Estimates, from a fitted model

# ML-estimated energy gap [eV]; ML-estimated bulk modulus [GPa]; ML-estimated Young's modulus [GPa]; ML-estimated characteristic Debye temperature [K]
LiRbSe is 3.19 23.8 34 220
Si0.53Ge0.47 is 1.02 87 140 470
Na0.92Rb0.08AlH4 is 5.62 15.9 26 390
SnCdGeSe4 is 1.54 30.9 40 180
NaNd0.85Tb0.15Ga4Se8 is 2.41 37.5 49 210
Bi3TaTiO9 is 3.14 87 130 320
Rb0.1Cs0.9PbI3 is 1.85 11.9 16 100
Sc0.99Eu0.01PO4 is 7.06 168 210 710
Y9SnB3S20 is 2.32 70 80 320
SrTeRuO6 is 1.06 92 110 360
In0.59Ga0.41As is 0.70 64 80 270
Rb6HfSe5 is 2.58 17.3 20 140
HfS0.43Se1.57 is 1.34 37.0 61 200
DyNbO6Sr2 is 3.85 141 190 440
SnNF (space group R-3m) is 2.63 110 160 400
CeMo0.97W0.03ClO4 is 2.43 62 80 310
Rb2Mg2Cd4Sn6S19 is 2.29 35.5 44 220
CrSb2Cl4O14 is 3.00 17.2 24 210
AsBaLaO is 1.30 58 75 240
CsTaMoO6 (space group Fd-3m) is 3.20 89 120 320
Rb2Zn2Si2O7 is 5.50 57 77 360
SrInAsSe is 1.27 45.5 58 230
CBr3.88F0.12 (space group C2/c) is 3.67 8.1 11 120
GeS0.13Se0.87 is 1.21 36.6 48 230